Estimates, from a fitted model

For each compound: ML-estimated Debye temperature [K]; ML-estimated formation enthalpy [eV atom⁻¹]; ML-estimated highest zone-center phonon frequency [cm⁻¹]; ML-estimated mean atomic volume [Å³]; ML-estimated bulk modulus [GPa]
Sn0.1928Ge1.7352Sb1.82Te4.64Pb0.613 (P-3m1): 178, -0.20, 181, 29.9, 38
Bi4Mn4Zr3: 222, -0.36, 223, 21.7, 69
LaCo1.6Ru2.4As12: 373, -0.45, 315, 17.96, 120
Mn17Si31: 741, -0.28, 496, 12.08, 150
Cu4PdSn: 289, -0.17, 250, 13.61, 130
Co6Sr: 338, 0.03, 294, 14.35, 110
Hf1.4Ni2Sn1.6: 317, -0.57, 252, 16.83, 150
PdCo3C: 390, 0.03, 633, 10.61, 220
NbSiRu: 365, -0.70, 430, 14.56, 230
AsW: 368, -0.11, 283, 16.09, 200
Zn2Nd2La2As2O5: 327, -2.64, 508, 17.60, 90
FeHfSrAs2: 251, -0.91, 258, 21.0, 74
Sr3Zn2Co6Te6O5: 219, -1.18, 575, 20.7, 49
YbCo2Al0.15Pb0.85: 229, -0.25, 286, 17.00, 100
Ti3Al0.53Ga0.47: 464, -0.30, 330, 16.68, 110
Dy0.85Ce0.15Fe2Ge2: 336, -0.51, 299, 16.65, 100
Al0.69Co1.31: 478, -0.33, 367, 11.72, 170
Sb3Ni: 239, -0.17, 230, 23.1, 90
Nd3Si7Ni3: 440, -0.78, 397, 16.96, 120
hexagonal MnGe2 (P6_422): 400, -0.07, 257, 14.97, 90
BiTa3: 228, -0.01, 215, 19.10, 160
Cs2P2.97N0.03 (Fmmm): 157, -0.56, 595, 35.6, 14
LaS3: 282, -1.66, 461, 22.6, 54
AsAlIr: 276, -0.65, 370, 16.38, 170
Tb20Mo4O: 185, -0.23, 235, 27.8, 55
Cs0.04Rb0.96O1.87: 174, -0.99, 1129, 21.4, 22
Sc2(CO3)3: 478, -2.38, 1683, 12.54, 56
cubic Nd4Sn0.1Sb2.9 (I-43d): 213, -1.20, 174, 29.8, 66
Re2CuCBr: 233, -0.06, 756, 16.49, 90
Ir0.91Te0.1Se1.9: 239, -0.40, 263, 19.71, 110
Cr2.7Co0.3Al: 597, -0.13, 383, 12.65, 170
PdCaSi: 281, -0.79, 354, 20.1, 80